Surrogate-model predictions

Calculations on a complex of Ca replacing a Ga atom and an Y atom occupying a Zn site in InGaZnO4 [P2/m] (an ordered alloy) with ML-predicted HSE06 yield a neutral binding energy of 2.86 eV.
Calculations on Pt substituting for Si next to a F atom at an interstitial site in SiGe, ordered as zinc blende (the real alloy is random) with ML-estimated HSE06 yield a complex binding energy for total charge -2 of 0.14 eV.
With ML-predicted HSE06, we obtain for Ti at a site normally held by Y adjacent to the Ga_Y substitutional defect in bixbyite Y2O3 (remark: shallow levels aren't counted) a location of ε(0/-1) above the valence band edge of 4.85 eV.
Calculations on the 0 state of mobile interstitial C in AlN (wurtzite) with ML-predicted HSE06 yield a diffusion barrier of 1.89 eV.
Calculations on the Sn-on-Al substitution paired with Sn on the Al sublattice at nearest-neighbour distance in α-Al2O3 with surrogate HSE06 (remark: shallow levels aren't counted) yield a charge transition level (0/-2) below the conduction band minimum of 1.87 eV.
Calculations on an interstitial H atom as a nearest neighbour of a single K atom replacing Si in α-quartz SiO2 with ML-estimated HSE06 yield a neutral complex dissociation energy of 6.95 eV.
Calculations on a nearest-neighbor pair of scandium in place of one carbon atom and gold in place of one carbon atom in 3C-SiC with surrogate HSE06 yield a binding energy of the complex formed via Au_C(0) + Sc_C(+1) → Au_C–Sc_C(+1) of 1.56 eV.
With ML-predicted HSE06, we obtain for substitutional Si on the N sublattice next to a K_i interstitial in β-Si3N4 (remark: shallow levels aren't counted) a location of ε(0/-2) above the valence band edge of 5.13 eV.
With ML-HSE06, we obtain for a nearest-neighbor pair of interstitial H and Ti in place of one Hf atom in monoclinic HfO2 (remark: shallow levels aren't counted) a transition level for -2/-3 relative to the VBM of 5.58 eV.
Calculations on the 1NN complex of Hf on the W sublattice with Mo on the W sublattice in bulk 2H-WS2 with ML-estimated HSE06 yield an association energy for Hf_W(-2) + Mo_W(0) → Hf_W–Mo_W(-2) of -0.14 eV.
Calculations on mobile interstitial F in bcc Nb with estimated r2SCAN yield a migration barrier of 0.61 eV.
Calculations on Te on O's site next to interstitial Mn in monoclinic Ga2O3 with estimated HSE06 yield a binding energy associated with Te_O(0) + Mn_i(+2) → Te_O–Mn_i(+2) of 0.12 eV.
Calculations on an extra F atom between lattice sites and the Be_i defect on neighbouring sites in zinc-blende GaAs [F-43m] with surrogate HSE06 yield an equilibrium binding energy at the valence band's top of 0.65 eV.
With ML-estimated r2SCAN, we obtain for P atom at an interstitial site in the +1 charge state in ZnO [P63mc] (wurtzite) a migration barrier of 0.99 eV.
With ML-estimated HSE06, we obtain for a nearest-neighbor pair of Cd at an In site and As on the In site in zinc-blende InP a pair binding energy (As_In(0) + Cd_In(-1) → As_In–Cd_In(-1)) of 0.1 eV.
Calculations on a single Li atom replacing Sn as a nearest neighbour of Si substituting for O in romarchite (SnO) with surrogate HSE06 yield an energy lowering upon pairing, Li_Sn(-1) + Si_O(+4) + 2 h⁺ → Li_Sn–Si_O(+5) of 2.8 eV.
With ML-HSE06, we obtain for a nearest-neighbor pair of a Mg atom occupying an In site and Cl at an O site in bixbyite In2O3 a pair binding energy at total charge 0 of 0.85 eV.
Calculations on Lu at a Sr site paired with a Ta atom occupying a Sr site in tetragonal SrTiO3 [I4/mcm] with ML-predicted HSE06 (remark: shallow levels aren't counted) yield a (+4/+3) level measured from the valence band maximum of 2.82 eV.
With ML-estimated HSE06, we obtain for a nearest-neighbor pair of Sc on the Zr site and In replacing a Zr atom in monoclinic ZrO2 [P21/c] a binding energy in the neutral charge state of 1.02 eV.
With ML-predicted HSE06, we obtain for germanium at a substitutional site neighboring a vanadium interstitial defect in Si an E_b (Fermi level at the conduction band minimum, isolated defects minus complex) of 0.03 eV.
Calculations on migration of interstitial Zr in YOF [R-3m] (rhombohedral, charge +2) with ML-predicted r2SCAN yield an energy barrier for diffusion (excluding formation) of 1.98 eV.
Calculations on Mn on interstitial sites, q = +2 in anatase TiO2 with surrogate HSE06 yield a migration barrier of 0.83 eV.
Calculations on Mg on Cd's site next to interstitial Be in zinc-blende CdTe with ML-predicted HSE06 (remark: shallow levels aren't counted) yield a +2/0 thermodynamic level (from VBM) of 1.48 eV.
Calculations on N atom at an interstitial site with charge -1 in HfZrO4 (ordered ferroelectric) with estimated HSE06 yield a migration barrier of 1.11 eV.